Rough figures, taken from calculations and perturbed at random

approximate r2SCAN predicts that He migration by the interstitial mechanism in ZrO2 in P21/c (monoclinic, charge 0) has a migration barrier (within the (1 0 0) plane) of 2.07 eV.